VPt3/SiGe(110) interface by ML-r²SCAN => interface energy -0.6 J/m²
Ge0.17Si0.11Sb0.11Te0.61 glass by ML-HSE (remark: a learned potential made the glass) => predicted gap without tail states 1.4 eV
Sc2SrO4 in Pbam, no. 55, (111) surface plane by ML-r2SCAN+U => surface energy 1.1 J/m2
GaCoCO in R-3m, no. 166, (01-15) surface plane by ML-r²SCAN => surface energy 1.0 J/m2
BiCoRhO6 in P312, no. 149 by ML-r2SCAN+U (remark: without LO-TO splitting) => highest zone-center phonon 643 cm-1
olivine-type MgAl2S4 by ML-r²SCAN => electronic permittivity 4.9
NiCo5Al4 in P4/mmm, no. 123, (110) surface plane by ML-r²SCAN => adsorption energy of OH by r2SCAN -0.8 eV
CeB12 in Fm-3m, no. 225 by ML-r²SCAN => mean linear thermal expansion at 300 K 4 ppm/K
ZrO2 covered by crystalline Zr3AlN4, interfacial oxygen 7 nm⁻² by ML-r²SCAN (remark: a learned potential made the glass) => unrelaxed work of separation 5.1 J/m²
interface of InAs with GaP on InAs(001) by ML-HSE06+SOC (remark: this method failed a lab check) => hole barrier from the first layer into the second -0.1 eV
Mn in I-43m, dilute Ni solute by ML-r²SCAN => heat of solution from its element -0.5 eV
tantalum containing dissolved rhodium at 600 kelvin by ML-r²SCAN => free energy of segregation to grain boundaries -0.6 eV